TiRe(111)/AlP(100) | ML-r2SCAN+rVV10 with HSE06 band edges (remark: this method failed a lab check) | Schottky barrier height for electrons: 0.75 eV